Crystal, Functional, Remark, Conduction-band edge of LaAl0.25Sc0.75O3 above that of LaGa0.5Y0.5O3 [eV]
LaGa0.5Y0.5O3/LaAl0.25Sc0.75O3 on KTaO3(001), an ML model of a dielectric-dependent hybrid + spin-orbit coupling, this method failed a lab check, -0.5